Approximate values: calculated results with some random noise added.

The value we adopt for the approximate r2SCAN+rVV10 with HSE06 band edges electron barrier from the lower sheet into the upper of a ZrSe2/WSTe van der Waals heterostructure (remark: unreliable, as it has next to no gap) is about -1.43 eV.
For substitutional F on the O site next to substitutional C on the O site in corundum (Al2O3), we find the approximate PBE0 binding energy (positive if they attract) (C_O(0) + F_O(+1) → C_O–F_O(+1)) to be about 0.1 eV.
If approximate r²SCAN is used for B substituting for Al or Ga at the Al0.25Ga0.75N/GaN(0001) interface (2D concentration of 2.85×10¹⁴ atoms per cm²), the resulting segregation energy (from the interior of GaN) is about -0.05 eV.
Method: approximate r2SCAN with HSE06 band edges; property: electron barrier; structure: Sb on AlGaSb2(001) (remark: this method failed a lab check: a barrier's change between two contacts on one III–V crystal; this method failed a lab check: a barrier's change between two nitrides or other such compounds on Si or Ge); value: 0.56 eV.
If you need the top of the highest hop in which the guest moves for vacancy-assisted diffusion of substitutional Zn on Ga sites in wurtzite GaN (-4 charge state) (remark: The guest and the vacancy have formal charges of one sign, so they may repel, and be kept together only by the definition), approximate r²SCAN gives about 1.63 eV.
With approximate HSE06, the binding energy (positive if they attract) (between neutral defects) for substitutional Mg on the Al site next to substitutional Ca on the Al site in alpha-Al2O3 is about 1.04 eV.
Checked the approximate HSE06 binding energy (positive if they attract) (between neutral defects) for a H interstitial next to a La vacancy in hexagonal La2O3 (P-3m1) (remark: the host may rearrange around v_La–H_i(0); the host may rearrange around v_La(0)) and got 4.99 eV.
We report the approximate HSE06+SOC hole barrier from the first layer into the second for the Hg0.625Mg0.375Se0.875Te0.125/Cd0.1875Mg0.8125Se0.75Te0.25 heterojunction, strained to Zn0.875Mg0.125Te (001) as 0.52 eV.
The approximate r²SCAN value of the energy relative to the main interface site (in place of Ge, in the interior of Ge) for C in place of Ge or Si at the interface of Ge on Si0.25Ge0.75(001) (1.59×10¹⁴ per cm²) (remark: the alloy is an ordered stand-in) is about 0.2 eV.
The approximate HSE06 data give the binding energy (positive if they attract) (between neutral defects) for Be on C's site next to Si on C's site in C (Fd-3m) as 2.69 eV.
We consider W interstitial migration in rutile GeO2 (+3 charge state, unpaired electrons: 1), for which the approximate r²SCAN upper bound on the migration barrier (in all three dimensions) is 2.0 eV.
Property: transition level above valence band (0/-2); system: a native O interstitial next to substitutional Ga on the In site in bixbyite In2O3 (Ia-3) (remark: Ga_In–O_i(-2) is lower with its parts further apart; at or just beyond a band edge in HSE06); approximate HSE06 value: about 2.7 eV.
The approximate HSE06 number for the binding energy (positive if they attract) (between neutral defects) of substitutional Cl on the C site next to substitutional B on the C site in 4H-SiC is 2.9 eV.
The table lists the approximate PBE0 binding energy (positive if they attract) (C_O(-1) + H_i(+1) → C_O–H_i(0)) for a H interstitial next to substitutional C on the O site in corundum (Al2O3) as about 2.1 eV.
For a system consisting of a F interstitial next to substitutional C on the O site in alpha-quartz SiO2 (remark: C_O–F_i can rearrange into a lower defect), the approximate PBE0 transition level above valence band (0/-1) is about 6.1 eV.
For reference, the approximate HSE06 migration barrier (in all three dimensions) for As interstitial migration in zinc-blende GaP (+1 charge state) is 0.62 eV.
The approximate HSE06+SOC segregation energy from the bulk for the antimony atom replacing germanium at site 4 (atomic plane 3, 4 Si in the first coordination shell) in sample 2 of the junction between Si0.5Ge0.5 and amorphous Ni0.50(Si,Ge)0.50 is -0.91 eV.
Checked the approximate r2SCAN+rVV10 with HSE06 band edges valence offset (film less substrate) for an I-42d CuGaSe2(110)/P-4m2 AlInP2(100) [zincblende (110)] stack and got about 0.81 eV.
